All values below are estimates from a machine-learned model of what the named method would give, not calculations or measurements. Some random noise has been added.

Based on surrogate HSE06, the pair binding energy (energy of the isolated neutral defects minus that of the neutral pair) for a complex of a substitutional Zn atom and a single O atom replacing Si at nearest-neighbour separation in Si is estimated at about 2.4 eV.
This section concerns the Be(0001)/MgF2(101) (rutile structure) boundary decorated with F at a dose of 7.9e14 cm^-2 (remark: not checked against measurements), whose relaxed work of separation (impurity left on the energetically preferred surface) in surrogate r2SCAN is 0.5 J/m2.
[surrogate r2SCAN+rVV10] The relaxed work of separation (cost per unit area of detaching the film, with the impurity on the more favourable face) for the Ag(111)/N-ended ε-Fe2N-type Ta2N(11-21) stack with P impurities at 8.8e14 cm⁻² between the layers (remark: this method has passed no lab check, and failed one on pairs that react) is 1.34 J/m2.
Going by surrogate HSE06, the total complex binding energy (summed formation energies of the neutral constituents minus that of the neutral cluster) for the Bi2Be2V complex in silicon should be 7.7 eV.
The segregation energy (best interface site versus semiconductor bulk, negative values favour pile-up) that surrogate r2SCAN assigns to a single Se atom replacing Si located at the Si(111)/HfNi2Si2 boundary (remark: an idealized interface) is -2.6 eV.
The surrogate HSE06 full dissociation energy (cost of separating the cluster into a vacancy and individual dopants, all neutral) for the vacancy-dopant cluster As2N2V in germanium is 6.4 eV.
Surrogate HSE06 | a defect pair in bixbyite Sc2O3 with an interstitial O atom next to an interstitial O atom | defect-pair binding energy (all species neutral, positive for attraction) | about 0.2 eV
As for interstitial Cr paired with a single B atom replacing In at nearest-neighbour distance in In2O3 (Ia-3), the pairing energy (isolated neutral defects minus neutral pair, positive if bound) with surrogate HSE06 comes out at about 2.8 eV.
Next is a single In atom replacing Ge adjacent to a single Ga atom replacing Si in SiGe (F-43m), where surrogate HSE06 puts the binding energy (energy released when two neutral defects form a neutral pair) at 0.4 eV.
Surrogate r2SCAN+rVV10 | LaPO4(010) (monazite structure) covered first with H at 11.6 atoms per nm² and then with Sb(0001) (remark: this method failed a lab check: a work of adhesion's change between two substrates) | relaxed interfacial work of separation | about 0.1 J/m2
Within surrogate r2SCAN, the segregation energy per dopant atom for substitutional Al in the interfacial region of ZrMo2 (relaxed from COD 1522745)/Si(110) (remark: an idealized interface) comes to -2.0 eV.
The relaxed work of separation (cost per unit area of detaching the film, with the impurity on the more favourable face) for MnP-type NiGe(210) covered first with an amount of C equivalent to 3/4 ML and then with Fe(110) (remark: not checked against measurements), according to surrogate r2SCAN, is 1.88 J/m2.
Going by surrogate r2SCAN, the solute segregation energy (energy with the dopant at its preferred interface site less that with it in the semiconductor) for an interface between PdSn and Si(111) containing one Zr atom in an interstitial position (remark: an idealized interface) should be -3.3 eV.
For the bulk-to-interface segregation energy for In on a host lattice site at the junction of amorphous Ho0.7Si0.3O1.41N0.16 and Ge(001) (remark: an idealized interface; a learned potential made the glass), the surrogate r2SCAN value is 0.0 eV.
Next is a pair of adjacent defects in CdTe (F-43m) comprising Mn substituting for Cd and the Sc_i defect, where surrogate HSE06 puts the binding energy (separated minus paired, all defects neutral) at 1.5 eV.
